Surrogate-model predictions

compound; method; remark; work of separation [J/m²]
Fd3̄m Bi₂Ru₂O₇(100) on top of Fm3̄m Cu(110); surrogate r2SCAN+rVV10; -; 2.02
Ag(001)/WO₃(010) interface; surrogate r2SCAN+rVV10; this method failed a lab check: a work of adhesion's change between two substrates; 0.65
Fd-3m Co3O4(111) on P63/mmc MoS2(0001); surrogate r2SCAN+rVV10; -; 0.95
I4/mmm WSi₂(110) on top of R3̄m Bi₄Te₃(101̄4); surrogate r2SCAN+rVV10; this method failed a lab check: work of separation; 1.5
Rh(001) on Sr-ended SrMoO3(001) (cubic perovskite structure); surrogate r2SCAN+rVV10; this method has passed no lab check, and failed one on pairs that react; 1.66
P6₃/mmc Zr(0001) on top of I4/mcm Co₂B(101); surrogate r2SCAN+rVV10; -; 4.72
P6₃/mmc Ti₃AlC₂(0001) on top of P3̄1c Ti₃O(101̄0); surrogate r2SCAN+rVV10; -; 3.44
P6/mmm NbAu2(10-10) on Pm-3m YMg(110); surrogate r2SCAN+rVV10; -; 3.09
Fd3̄m Fe₃O₄(110) on top of R3̄m TlBiS₂(101̄4); surrogate r2SCAN+rVV10; this method failed a lab check: work of separation; 1.02
Pm-3m TmAu(100) on Fm-3m RbBr(100); surrogate r2SCAN+rVV10; this method failed a lab check: work of separation; 0.54
P4/mbm Mo₃B₂(100) on top of Fm3̄m SrS(100); surrogate r2SCAN+rVV10; this method failed a lab check: work of separation; 1.62
F4̄3m YNiBi(100) on top of 4H SiC(101̄0); surrogate r2SCAN+rVV10; -; 2.46
Pm3̄n W(110) on top of P6/mmm ScB₂(101̄1); surrogate r2SCAN+rVV10; -; 4.24
Pca2₁ Bi₂MoO₆(100) on top of Pnma BaI₂(001); surrogate r2SCAN+rVV10; -; 0.7
Fm3̄m NbN(100) on top of Cmcm TaB(111); surrogate r2SCAN+rVV10; -; 3.38
I4/mmm Pt₂Si(100) on top of Ibam SiSe₂(100); surrogate r2SCAN+rVV10; this method failed a lab check: work of separation; 0.42
I4/mmm ZrH₂(101) on top of I4/mcm V₅Si₃(101); surrogate r2SCAN+rVV10; -; 2.84
Ce(111)/diamond-structured C(110) interface; surrogate r2SCAN+rVV10; this method failed its lab check; 4.46
I4/mmm Pt2Si(112) on P6/mmm VB2(10-11); surrogate r2SCAN+rVV10; -; 2.88
Fm-3m Co2FeAl(111) on Pbcn Mo2C(010); surrogate r2SCAN+rVV10; -; 5.15
I4/mmm TaNi₂(110) on top of P4/mmm NbRu(111); surrogate r2SCAN+rVV10; -; 4.94
P4/mmm CoPt(101) on top of Pm3̄m MgPd(110); surrogate r2SCAN+rVV10; -; 3.29
Pm3̄m PrB₆(111) on top of Fm3̄m Rb₂Te(111); surrogate r2SCAN+rVV10; this method failed a lab check: work of separation; 0.53
I4/mmm HfH₂(112) on top of P6₃/mmc Ru(0001); surrogate r2SCAN+rVV10; -; 3.6